About these data: all values are estimated by a machine-learned model of the named method and are neither calculated nor measured. Some random noise has been added.

ML-predicted r²SCAN dopant segregation energy (best interface site relative to the semiconductor interior, negative if the interface is preferred) for Ta (bcc) on Si(110) with interstitial chlorine at the interface (remark: an idealized interface): -3.7 eV.
Property: interface segregation energy (referenced to the dopant inside the semiconductor, negative if the best interface site attracts it); system: one manganese atom in an interstitial position located at the Si(001)/HfIr3 boundary (remark: an idealized interface); ML-predicted r²SCAN value: -3.3 eV.
Density functional theory with ML-predicted r²SCAN puts the segregation energy per atom (most stable interface position minus a position inside the semiconductor) for hydrogen at an interstitial site at the buried interface of Ni-covered Si(001) (remark: an idealized interface) at -1.60 eV.
With ML-predicted r²SCAN, the segregation energy (energy change on moving the dopant from inside the semiconductor to its most stable interface site) for one ruthenium atom in an interstitial position at the Si(001) face beneath a layer of TaSn2 (relaxed from COD 1527604) (remark: an idealized interface) is about -2.37 eV.
In this work, the energy of segregation (dopant at the optimal interface site minus dopant in the semiconductor) for an interstitial ruthenium atom sitting between the YS (relaxed from COD 1539528) film and the Si(111) surface (remark: an idealized interface) at the ML-predicted r²SCAN level is about -0.87 eV.
Using ML-predicted r²SCAN, we find that the interface segregation energy (lowest-energy interface site minus semiconductor bulk site) for the arsenic-on-Ge substitution sitting between the Sc film and the Ge(001) surface (remark: an idealized interface) is -1.42 eV.
